triclinic SrPr(IO4)2 [P-1], at a temperature of 300 K by ML-DFT (r2SCAN) → κL (isotopically pure) 1.4 W/(m K)
orthorhombic Ag2HgSiS4 [Pmn2_1], F_S, under the most favorable growth conditions for the defect by ML-r2SCAN with HSE06 band edges (remark: further charges may be stable) → midgap formation energy 0.7 eV